Neural-network predictions for materials that may not exist (not calculations)

[ML-r2SCAN] ZnBe2V2O8 in P-3, #147: hole mass = 3.3 m_e
[ML-r2SCAN+rVV10, averaged at 300 K] LiAg3Sn2Te4S2 in P-1, #2: mean hole mass = 0.70 mₑ
[ML-r2SCAN+rVV10] ordered Rb2Se0.8Te0.2 in I4/m, #87: hole mass = 8.5 m_e
[ML-r2SCAN] La2CuScSe5 in Pnma, #62: hole mass = 0.93 m_e
[ML-r2SCAN+rVV10] Cs2LaPa3IrCl21 in P21/c, #14: hole mass = 28.4 m_e
[ML-r2SCAN] SbMg2HfO6 in R3, #146: hole mass = 7.1 m_e
[ML-r2SCAN] TbSiO in R-3m: hole mass = 0.71 m_e
[ML-r2SCAN] CaAl2In4N2O14 in P21/m, #11: hole mass = 6.3 m_e